Formula, Space group, Case, Functional, Remark, Result
β-AlGaO3/β-Al0.75In0.25GaO3 on β-AlGaO3(010), -, -, an ML model of a dielectric-dependent hybrid + SOC, this method failed a lab check, electron barrier from the first layer into the second -0.67 eV
tetragonal MgMoO₆Sr₂, -, "chlorine at the oxygen position (ClO), defect formation energy minimized over growth conditions", ML-r²SCAN with HSE06 band edges, further charges may be stable, formation energy with Fermi level in mid gap 0.70 eV
(102)-oriented tetragonal CdMg₂S₄Zn surface, I-42m, from the bulk band edges, ML-r²SCAN, -, ionization potential 6.56 eV
tetragonal Ca₃Cu₄Ni₂O₁₂Tl₂, I4/mmm, -, ML-r²SCAN, -, shear modulus 56 GPa